Formula  Space group  Case  Functional  Phonon frequency below which 50% of the heat is carried [cm⁻¹]
cubic O6 Os1 Ra2 Sc1  No. 225  300 K  ML-r2SCAN meta-GGA  63.2